Rough figures, taken from calculations and perturbed at random.

We consider Si-site Ge paired with Si-site B in quartz (silica) (P3221) (remark: the host may rearrange around B_Si–Ge_Si(-3); some electrons of B_Si–Ge_Si(-3) may be the host's own; B_Si–Ge_Si(-3) may not be converged), for which the approximate HSE06 metastable (2−/3−) triple acceptor level below the conduction band is 2.2 eV.
The approximate HSE06 data give the metastable (2−/3−) triple acceptor level below the conduction band for a Ti vacancy paired with Ti-site Nb in rutile titanium dioxide (P42/mnm) (remark: sensitive to the host's soft mode) as 3.23 eV.
The approximate HSE06 prediction for the metastable (4−/5−) transition level below the conduction band of a vacancy of Hf next to interstitial H in HfZrO4 (Pc, an ordered alloy) (remark: v_Hf–H_i(-5) may not be converged) is about 2.0 eV.
When Ti on Hf's site next to interstitial O in HfO2 (Pca21) is treated with approximate HSE06, the metastable donor ionization energy (+/0) is about 5.4 eV.
